Surrogate-model predictions

Calculations on the PrH2 (110) [Fm-3m]/Al (100) [Fm-3m] interface with ML-predicted r2SCAN+rVV10 yield a work of separation of 1.26 J m-2.
Calculations on Pm-3m SrTiO3(100) on P63/mmc Li3As(10-11) with ML-predicted r2SCAN+rVV10 yield a work of separation of 1.51 J m-2.